Neural-network predictions for possibly hypothetical materials (not simulated directly)

Cs2CeAcSe4 [P2/m] by ML-r2SCAN+rVV10 -> average electron effective mass 15 m₀
Sr2AlTaS6 [Fm-3m], As on S's site by ML-DD-RSH-CAM (remark: further charges may be stable) -> (−/0) acceptor level above the valence band 1.1 eV
LaGaO3/Ba0.5Sr0.5TiO3 heterojunction on a (001) K0.5Ag0.5Ta0.75Sb0.25O3 substrate by an ML model of a dielectric-dependent hybrid + SOC (remark: this method failed a lab check) -> E_v(LaGaO3) - E_v(Ba0.5Sr0.5TiO3) -0.3 eV
Zn3Sn3P8Au6S4 [P4mm] by ML-r2SCAN+rVV10 -> ΔH_f -0.2 eV atom⁻¹
a-Hf-Ta-Ti-O (cation ratio Hf:Ta:Ti = 58:35:7) by ML-r2SCAN meta-GGA (remark: a learned potential made the glass) -> static dielectric constant ε_0 19
La2YS3 [I4cm] by ML-r2SCAN, from the Fermi surface -> ⟨ω_p⟩ 4.9 eV
Rb3NbTeS3 [F-43m] by ML-r2SCAN meta-GGA -> electronic dielectric permittivity ε_el (r2SCAN meta-GGA) 3.6
GdCr2IrBr12 [P-1] by ML-HSE06 hybrid DFT -> predicted E_gap 2.0 eV
a-Zr29Si7.7O43N20.3 by ML-r2SCAN with HSE06's shift (remark: a learned potential made the glass; this method failed a lab check) -> predicted optical band gap E_g from the Tauc plot 3.6 eV
Hf5Ga4 [P63/mcm] by ML-r2SCAN meta-GGA -> shear modulus μ 73 GPa
PrAlO3(01-12) [R-3c] deposited on GaP(100) [F-43m], fit 2 by ML-r2SCAN+rVV10 with HSE06 band edges (remark: 4f levels left out) -> E_v(PrAlO3) - E_v(GaP) -2.3 eV
LaCuSnS3 [P2_1/m], Sn antisite on the S site, in the growth that favours it most by ML-r2SCAN+rVV10 with HSE06 band edges (remark: further charges may be stable) -> energy of defect formation with the Fermi level at the gap centre 2.8 eV
HfTi2O [I4] by ML-PBEsol + SOC -> electrical resistivity at 300 K 51 μΩ-cm
a-Zn-Pb-W-O (cation ratio Zn:Pb:W = 43:41:16) by ML-r2SCAN with HSE06's shift (remark: a learned potential made the glass; this method failed a lab check) -> predicted optical band gap E_g from the Tauc plot 3.2 eV
amorphous SiO2/HfO2 with an oxide layer of 50% Li and 50% Sn by ML-r2SCAN meta-GGA (remark: a learned potential made the glass; this method failed a lab check; the HfO2 is largely crystalline) -> change in threshold voltage -0.47 V
Th11O12Te10 [I4/mmm] by ML-r2SCAN+rVV10 -> effective mass (holes) 0.5 m₀